# Predictions of a model fitted to DFT (not first-principles results)

NaReSiTeSO7 in P2, (100) surface, from the bulk band edges by ML-r²SCAN -> ionization energy 5.50 eV
monoclinic BaV3(P2O7)2 in P2_1/c by ML-r2SCAN+U and HSE06 -> electronic permittivity 2.93
monoclinic Mg2Al2O5 in Cm by ML-r²SCAN -> mean electron mass 0.42 m_e
RbLiMoO4 in Cc, interstitial O by ML-r2SCAN with HSE06 band edges (remark: further charges may be stable) -> transition level above valence band (0/-1) 3.85 eV
cubic MgCd3S4 in P-43m, Ga at the Cd position, growth conditions giving the lowest defect formation energy by ML-r2SCAN+rVV10 with HSE06 band edges (remark: further charges may be stable) -> formation energy with Fermi level in mid gap -0.47 eV
F-43m InAs(110) deposited on I-42d AgGaS2(101) by ML-r2SCAN+rVV10 with HSE06 band edges -> valence offset (film less substrate) 0.84 eV
InAs–In0.125Ga0.875As0.875P0.125 heterointerface, (001) orientation, at the in-plane lattice constant of Cd0.4375Mg0.5625S by ML-HSE06+SOC (remark: this method failed a lab check) -> electron barrier from the first layer into the second 0.48 eV
cubic Ra6V4Zn4Pt3O26 in F-43m by ML-r²SCAN -> mean electron mass 5.4 m_e
orthorhombic Na9FeCo2S9(010) slab in Cmme by ML-r²SCAN -> ionization energy 3.87 eV
Na10EuU2Al2S14 in P-1 by ML-r2SCAN+rVV10 (remark: without LO-TO splitting) -> top optical phonon 439 cm-1
chalcopyrite AgAlTe2, missing Al atom, growth conditions giving the lowest defect formation energy by ML-r2SCAN+rVV10 with HSE06 band edges (remark: further charges may be stable) -> formation energy with Fermi level in mid gap 1.11 eV
monoclinic C3H3N3O2 in P2_1/c by ML-r²SCAN -> static permittivity 4.42
monoclinic V2RuSi6 in C2, missing Ru atom by ML-r2SCAN+rVV10 with HSE06 band edges (remark: further charges may be stable) -> transition level above valence band (0/-1) 0.37 eV
amorphous Al48Si35Y17 oxynitride with 40% N by ML-r²SCAN (remark: a learned potential made the glass) -> formation energy -2.37 eV/atom
PdSi(111)–Al3Sc(111) interface by ML-r2SCAN+rVV10 (remark: this method failed a lab check) -> work of separation 2.48 J/m²
Ir3Au–a-Al2O3 interface by ML-r²SCAN (remark: a learned potential made the glass) -> unrelaxed work of separation 0.90 J/m²